Within ML-HSE06 hybrid DFT, orthorhombic BaMn4O12Sr3 (space group Amm2, orthorhombic) is found to have an estimated band gap of 2.42 eV. cubic F12Ga4HfTi (space group P-43n, cubic) was studied in ML-r2SCAN+rVV10 (remark: without LO-TO splitting), where its ω_max(Γ) equals 627 cm⁻¹. tetragonal Ag4Au8OsSiTi2 (space group P4/mmm, tetragonal) was studied in ML-r2SCAN, quasi-harmonic to first order, where its average linear CTE at room temperature (r2SCAN) equals 16.0 ppm/°C. Th2As3S (space group Pmma) was studied in ML-HSE06 hybrid DFT, where its estimated band gap equals 0.00 eV.